Surrogate-model predictions for known or invented materials.

| crystal | symmetry | theory | interband ε2 at 1.5 eV |
|---|---|---|---|
| Ca2Ru5GeP2 | P4/mbm | ML-r²SCAN | 13 |
| SrMgAuGe2 | I-4m2 | ML-r²SCAN | 14 |
| Sc4Fe7Mo6 | Im-3m | ML-r²SCAN | 35 |
| ScSi2Sb | P4/mmm | ML-r2SCAN+rVV10 | 30 |
| La2CoAuN | P4/mmm | ML-r²SCAN | 18 |
| Pa3OsC4 | Immm | ML-r²SCAN | 20 |
| Ba16Mg6Ga3SnPd6 | P3m1 | ML-r²SCAN | 17 |
| Ba3Rh4Sn4 | I-43m | ML-r²SCAN | 16 |
| Sr2Pt4Sn3In | P-4m2 | ML-r²SCAN | 19 |
| SnY4Pd5 | P4/mmm | ML-r²SCAN | 14 |
| Sr4NpSe5 | P-62m | ML-r2SCAN+rVV10 | 1.9 |
| GaMg3Pt | P2_1/m | ML-r²SCAN | 28 |
| YGa2Ge2 | I4/mmm | ML-r²SCAN | 35 |
| ZrTi3Sb2C2 | P3m1 | ML-r²SCAN | 23 |
| Zn7Sn | Fm-3m | ML-r²SCAN | 13 |
| La3PdAl3Ge2 | P-62m | ML-r²SCAN | 28 |